# Values estimated by a neural network (not calculations)

a-SiO₂/a-HfO₂ heterostructure with a ternary oxide interlayer of 50 cation% Ca and 50 cation% Th by ML-r²SCAN (remark: a learned potential made the glass; this method failed a lab check; the HfO2 is largely crystalline) => threshold voltage shift ΔV_th -0.644 V
non-crystalline Se₄₉Ge₂₂Si₁₉As₁₀ by an ML model of a learned potential => density (d) 3.90 g cm⁻³